Machine-learning estimates for real and hypothetical materials:

MgV5Ir3O16 (magnesium vanadium iridium oxide) [#1] | ML-HSE06 | εs: 15
OsGa2Ti2Li5O12 [#15] | ML-HSE06 | εs: 29
Zr2Be2Ba4NaB6S18Cl3 [#102] | ML-r²SCAN | εs: 9
Sr3In2As4 (strontium indium arsenide) [#58] | ML-r2SCAN and r2SCAN+rVV10 | εs: 17
BaLiBiS4 (barium lithium bismuth sulfide) [#82] | ML-r2SCAN and r2SCAN+rVV10 | εs: 13
CsBa2Mn2F11 [I4mm] | ML-r2SCAN+U+rVV10 and HSE06 | εs: 8
Ba3SrZnS5 (barium strontium zinc sulfide) [#1] | ML-r2SCANh | εs: 12
Mg4Li6Cs2SiO10 [#40] | ML-r2SCANh | εs: 9
LaTaO4 (lanthanum tantalum oxide) [#2] | ML-r²SCAN | εs: 25
Co3ZrO5 (cobalt zirconium oxide) [#29] | ML-PBEsol+U | εs: 19
K6FeSe4 (potassium iron selenide) [#186] | ML-r2SCAN+rVV10 and HSE06 | εs: 7
Mg(NH3)CO3 [#33] | ML-r2SCAN and r2SCAN+rVV10 | εs: 4.5
SrPt3S6 [Cmmm] | ML-r²SCAN | εs: 15
Al3LiGeSb2 [#156] | ML-r²SCAN | εs: 16
Cs4Hf2BiI11Br4 [Imm2] | ML-PBEsol+U | εs: 9
CaI2O6 [#14] | ML-r²SCAN | εs: 9
MgB16N16 [P-6m2] | ML-r²SCAN | εs: 6.1
MgAs2O6 [#147] | ML-r2SCAN+U | εs: 10
LaAsS3 [Pna21] | ML-r2SCANh | εs: 18
NiBe(CN2)2 [I-42d] | ML-r2SCANh | εs: 6.4
BaAg2SiSe4 [I222] | ML-r2SCANh | εs: 11
LiNdS2O8 [#2] | ML-r2SCANh | εs: 8
SbGeS3 [#148] | ML-r2SCAN and r2SCAN+rVV10 | εs: 34
K2Po2Ru3Br18 [#11] | ML-r2SCAN and r2SCAN+rVV10 | εs: 9
Rh2F5 (rhodium fluoride) [#15] | ML-r2SCAN and HSE06 | εs: 7
Mg4HfGe9N16 [#61] | ML-r²SCAN | εs: 11
Lu5Cu3O12 [P1] | ML-PBEsol+U | εs: 17
BaLaAgSe3 [Cmcm] | ML-r2SCAN and r2SCAN+rVV10 | εs: 15
YMgCO3 [#160] | ML-r²SCAN | εs: 13
Al3InS7 (aluminum indium sulfide) [#38] | ML-r2SCAN and r2SCAN+rVV10 | εs: 9
SrB4O7 [#31] | ML-r2SCAN0 | εs: 8
YLa2O4Br [#15] | ML-r2SCAN and PBEsol | εs: 17